These calculated values have been blurred a little, so none is exact

{"formula": "monoclinic ZrO2", "case": "Y_Zr-Ta_Zr associate", "xc": "approximate HSE", "association energy (neutral pair from neutral constituents, positive if bound) [eV]": 4.04}
{"formula": "4H-SiC", "case": "C_i-Si_C associate", "xc": "approximate HSE", "remark": "Si_C–C_i(+2) has rearranged away from the named sites", "association energy (Fermi level in the middle of the gap, positive if bound) [eV]": 2.27}
{"formula": "alpha-Al2O3", "case": "V_O-V_Al associate", "xc": "approximate HSE", "remark": "v_Al can rearrange into a lower defect", "association energy (neutral pair from neutral constituents, positive if bound) [eV]": 6.84}
{"formula": "wurtzite GaN", "sg": "P63mc", "case": "Ca on Ga's site next to interstitial Ga", "xc": "approximate HSE", "association energy (Fermi level at the valence band maximum, positive if bound) [eV]": 2.42}